Machine-learning estimates, not calculations

Formula, Theory, Remark, W_sep [J/m²]
Pm-3m LaPb3(110)/I-42d cadmium tin arsenide (110) junction, surrogate r²SCAN+rVV10, this method failed a lab check: work of separation, 1.14
Fm-3m calcium(100)/P4/nmm Bi2OS2(001) junction, surrogate r²SCAN+rVV10, this method failed a lab check: work of separation, 3.51
Pm-3m FeRh(100) on Fd-3m LiZn(111), surrogate r²SCAN+rVV10, -, 2.49
I-42d CuPN2(101)/F-43m boron phosphide (100) junction, surrogate r²SCAN+rVV10, -, 3.61
Pm-3m PrCd(100)/P4_12_12 MgAs4(101) junction, surrogate r²SCAN+rVV10, this method failed a lab check: work of separation, 2.79
P4/nmm zirconium silicon sulfide (001)/P-42_1m barium tritelluride (001) junction, surrogate r²SCAN+rVV10, this method failed a lab check: work of separation, 0.29
Be(0001) on PbO(001) (litharge structure), surrogate r²SCAN+rVV10, this method failed a lab check: a work of adhesion's change between two substrates, 0.41
Pnma Ba3GeO(010)/I4_1/amd indium sulfide (001) junction, surrogate r²SCAN+rVV10, -, 1.11
I4/mcm strontium disulfide (001)/Pnnm osmium diphosphide (101) junction, surrogate r²SCAN+rVV10, -, 2.26
lithium(110)/molybdenum mononitride (0001) (δ-MoN structure) stack, surrogate r²SCAN+rVV10, "this method has passed no lab check, and failed one on pairs that react", 3.32
Pm-3m yttrium hexaboride (111)/I4_1/amd tin(100) junction, surrogate r²SCAN+rVV10, -, 0.97
gold(111)/Pb-ended lead titanate (100) (tetragonal perovskite structure) stack, surrogate r²SCAN+rVV10, this method failed a lab check: a work of adhesion's change between two substrates, 0.73
R-3 ZnTiO3(10-14) on I-42d SiO2(100), surrogate r²SCAN+rVV10, -, 2.78
P6/mmm LaGa2(0001)/P-42_1c tetrapalladium sulfide (110) junction, surrogate r²SCAN+rVV10, -, 3.6
Pm-3m LuPd(100)/Fm-3m thallium hexachloroplatinate (110) junction, surrogate r²SCAN+rVV10, this method failed a lab check: work of separation, 2.49
Pnma distrontium silicide (001)/Cmcm BaCu4S3(010) junction, surrogate r²SCAN+rVV10, -, 1.01
calcium(111)/potassium bromide (001) (rock salt structure) stack, surrogate r²SCAN+rVV10, this method failed a lab check: a work of adhesion's change between two substrates, 0.22
P4132 Ta3Al2C(110) on Fm-3m Cs2TeCl6(110), surrogate r²SCAN+rVV10, this method failed a lab check: work of separation, 1.66
Pmmn Cu3Sn(001)/Pnma calcium stannate (010) junction, surrogate r²SCAN+rVV10, this method failed a lab check: work of separation, 1.02
tin(100)/TiAl-ended Ti3AlN(001) (antiperovskite structure) stack, surrogate r²SCAN+rVV10, "this method has passed no lab check, and failed one on pairs that react", 2.18
Pa-3 platinum diarsenide (110)/I4/mcm strontium disulfide (112) junction, surrogate r²SCAN+rVV10, -, 1.11
ruthenium(0001)/magnesium fluoride (100) (rutile structure) stack, surrogate r²SCAN+rVV10, this method failed a lab check: a work of adhesion's change between two substrates, 0.52
P6/mmm CoSn(0001)/Fd-3m HfMo2(111) junction, surrogate r²SCAN+rVV10, -, 5.02
Pnma magnesium tetraboride (001)/P2/c gadolinium tantalate (010) junction, surrogate r²SCAN+rVV10, -, 1.56
magnesium(0001)/cadmium fluoride (111) (fluorite structure) stack, surrogate r²SCAN+rVV10, this method failed a lab check: a work of adhesion's change between two substrates, 1.69
P6_3/mmc Ta2GaC(0001)/Fddd titanium disilicide (010) junction, surrogate r²SCAN+rVV10, -, 4.12
Fm-3m platinum(111)/Pm-3m SrHg(100) junction, surrogate r²SCAN+rVV10, -, 3.17
I41md NbP(001) on P3121 Te(10-10), surrogate r²SCAN+rVV10, this method failed a lab check: work of separation, 3.07
P6_3/mmc cobalt(0001)/P4/nmm bismuth oxybromide (001) junction, surrogate r²SCAN+rVV10, this method failed a lab check: work of separation, 0.37
Cmcm tantalum monoboride (010)/I4/mmm indium(101) junction, surrogate r²SCAN+rVV10, -, 3.23
I4/mcm Pt3Ge(112)/Fd-3m germanium(100) junction, surrogate r²SCAN+rVV10, this method failed a lab check: work of separation, 2.36
I4/mcm Mo5Ge3(100)/Cmc2_1 molybdenum diphosphide (010) junction, surrogate r²SCAN+rVV10, -, 1.97